Machine-learning estimates, not calculations

P212121 ZnO2H2(001) on I-42d SiO2(001)
functional: estimated r2SCAN+rVV10
work of separation: 2.9 J/m²

V (110)/HoHg (110)
functional: estimated r2SCAN+rVV10
work of separation: 3 J/m²

Mo (110) coating on PdSi (111)
functional: estimated r2SCAN+rVV10
remark: this method has passed no lab check, and failed one on pairs that react
work of separation: 4 J/m²

Ta2AlC (0001)/SrN6 (011)
functional: estimated r2SCAN+rVV10
remark: this method failed a lab check: work of separation
work of separation: 2 J/m²

P63/mmc Tc(0001) on Fm-3m DyH2(111)
functional: estimated r2SCAN+rVV10
work of separation: 2.8 J/m²

Ag (111)/SrWO4 (101)
functional: estimated r2SCAN+rVV10
remark: this method failed a lab check: work of separation
work of separation: 0.5 J/m²

LaS (100)/KErTe2 (10-14)
functional: estimated r2SCAN+rVV10
remark: this method failed a lab check: work of separation
work of separation: 0.8 J/m²

I4/mmm ZrAl3(101) on Pm-3m TbZn(100)
functional: estimated r2SCAN+rVV10
work of separation: 2.7 J/m²